Properties predicted by machine learning for materials that may not exist:

formula, symmetry, case, theory, remark, transition level above valence band (0/-1) [eV]
AgZn3F8, No. 8, F monovacancy, ML-HSE, further charges may be stable, 2.65